Ga3Te3Pd3SO2 [Pnma] by ML-r2SCAN → reflectance (550 nm) 38.1 %
TiTa2AlC2 [P6_3/mmc, hexagonal] by ML-r2SCAN → reflectance (550 nm) 49.9 %
AgV4Se6S2 [P6_3mc, hexagonal] by ML-r²SCAN+rVV10 → reflectance (550 nm) 37.1 %
Zr3Pt7Ge2 [Cmmm] by ML-r2SCAN → reflectance (550 nm) 53.2 %
YRu2SeC [Cmcm] by ML-r2SCAN → reflectance (550 nm) 47.7 %
La4Ti3Ga5IrSe [P4/mmm] by ML-r2SCAN → reflectance (550 nm) 51.3 %
Dy4CoCd [F-43m, cubic] by ML-r2SCAN → reflectance (550 nm) 55.6 %
Mn3Ni7Ge2 [I4/mmm] by ML-r2SCAN → reflectance (550 nm) 55.6 %
Ca2AgAu7 [P-4m2, tetragonal] by ML-r2SCAN → reflectance (550 nm) 51.9 %
Sc3Ru3As2P [P4/mbm] by ML-r2SCAN → reflectance (550 nm) 47.8 %
Ba2Rh2Cu [Cmc2_1, orthorhombic] by ML-r2SCAN → reflectance (550 nm) 48.5 %
Li2Ti6ZnAu3 [P4/nmm] by ML-r2SCAN → reflectance (550 nm) 57.2 %